Machine-learning estimates for known or invented materials (not calculations)

1. amorphous Ge67Ga33 oxynitride with 41% N: ML-r2SCAN with HSE06's shift (remark: a learned potential made the glass; this method failed a lab check) predicted optical band gap (Tauc) 3.26 eV
2. film of trigonal HfS2(0001) on tetragonal MgF2(100): ML-r2SCAN+rVV10 (remark: this method failed a lab check) interface separation energy 0.19 J/m2
3. AlSb(001)/YSe interface: ML-r²SCAN γ_int -0.04 J/m2
4. amorphous Sr–Sc–O (45.1 at.% Sr, 3.9 at.% Sc and 51 at.% O): ML-r2SCAN+rVV10 (remark: a learned potential made the glass) per-atom formation energy -2.95 eV atom⁻¹
5. Ta5Ga2N3 in R-3m, No. 166, (0001) slab: ML-r²SCAN work function 4.70 eV
6. KLaTe2 in R-3m, Zr on La's site: ML-r2SCAN+rVV10 with HSE06 band edges (remark: further charges may be stable) ε(+/0) − Ev 1.61 eV
7. two-layer TiOBr: ML-r2SCAN+rVV10 (remark: this method failed a lab check) separation work 0.232 J/m2
8. Pa5Np3Te2O30 in I4/mmm, No. 139: an ML model of an optimally tuned hybrid with spin-orbit coupling predicted band gap Eg 3.33 eV
9. FeLa2O2 in I4/mmm, No. 139: ML-r²SCAN B0 93 GPa
10. TiCa3N3 in Cmcm, No. 63, Se dopant on a N site (SeN): ML-HSE06 (remark: further charges may be stable) ε(+/0) − Ev 0.99 eV
11. Cd2Mg6SeS7 in P-4m2, No. 115, neutral Cd vacancy (VCd), Cd-rich chemical potentials: ML-r2SCAN+rVV10 energy of formation 3.87 eV
12. Co2Nb5P3N3 in C2/m, No. 12: ML-r²SCAN B0 237 GPa
13. Al4CoLu2N2 in I4/mmm, No. 139, (1 0 1) slab: an ML model of the study of adsorption in HSE06 (starting from r2SCAN's structures) energy of adsorption of CO from the Heyd–Scuseria–Ernzerhof (HSE06) functional -2.05 eV
14. Pa-3 RuS2(100) on F-43m AlSb(110): ML-r2SCAN+rVV10 with HSE06 band edges VBM of RuS2 relative to AlSb -0.96 eV
15. amorphous Te–Si–Ti–Al–O (18 at.% Te, 6.8 at.% Si, 5.1 at.% Ti, 4.1 at.% Al and 66 at.% O): ML-r²SCAN (remark: a learned potential made the glass) static dielectric constant ε0 14.1
16. InAs(100)/ZrC interface: ML-r²SCAN γ_int 0.37 J/m2
17. Sc4GeCa3 in P4/mmm, No. 123: ML-r²SCAN predicted band gap Eg 0.00 eV
18. amorphous Fe63Zr37 oxide: ML-r2SCAN+rVV10 (remark: a learned potential made the glass) elastic modulus 116 GPa
19. Hg2OCl in C2/c, No. 15: ML-r2SCAN+rVV10 (remark: without LO-TO splitting) top zone-centre optical mode 538 1/cm
20. amorphous SiO2/HfO2 stack with an oxide layer whose cations are 75% sodium and 25% germanium: ML-r²SCAN (remark: a learned potential made the glass; this method failed a lab check; the HfO2 is largely crystalline) threshold voltage shift -1.225 V
21. Zr5CSb3 in Pnma, No. 62: ML-r2SCAN+rVV10 predicted band gap Eg 0.00 eV
22. amorphous GeS (atomic ratio Ge:S = 34:66): ML-r2SCAN+D3 (remark: a learned potential made the glass) ΔE_form -0.27 eV atom⁻¹
23. Rb8As2Se in Immm: ML-HSE06 predicted band gap Eg 0.81 eV
24. BaSbF7 in P-1, No. 2: ML-r²SCAN high-frequency dielectric constant 2.22
25. ZnYLaTe4 in Pnma, No. 62: ML-r2SCAN+rVV10 shear modulus G 17.7 GPa
26. PdTc2ZnF12 in C2/m, No. 12: ML-r2SCAN+rVV10 electron effective mass 11.1 m₀
27. two-layer HgSbSe3: ML-r2SCAN+rVV10 (remark: this method failed a lab check) separation work 0.366 J/m2
28. amorphous Ga–Zr–Al–Si–O–N (29 at.% Ga, 4.9 at.% Zr, 4.1 at.% Al, 2.9 at.% Si, 47.3 at.% O and 11.8 at.% N): ML-r2SCAN+rVV10 (remark: a learned potential made the glass) density ρ 4.89 g cm⁻³
29. AlSr3P3 in Cmce, No. 64, (1 0 0) slab, from the bulk band edges: ML-HSE06 E_vac − E_VBM 3.77 eV
30. Y2Hf2O5Se2 in I4/mmm, (112) surface: ML-r²SCAN E_vac − E_VBM 4.82 eV
31. Zr3TiN4 in Pm-3m, (11-23) surface: ML-r²SCAN γ_surf 2.04 J/m2
32. junction between SrSnO3 and PbZr0.75Hf0.25O3, pseudomorphic on Ba0.5Sr0.5HfO3(001): an ML model of a dielectric-dependent hybrid with spin–orbit coupling (remark: this method failed a lab check) VBM of SrSnO3 relative to PbZr0.75Hf0.25O3 -1.32 eV